# Properties predicted by machine learning for possibly hypothetical materials (not simulated directly)

[ML-r2SCAN+rVV10] InNSZn (Pmn2_1): mh* = 0.74 m₀
[ML-r2SCAN] CaCeN6W2 (Amm2): mh* = 1.28 m₀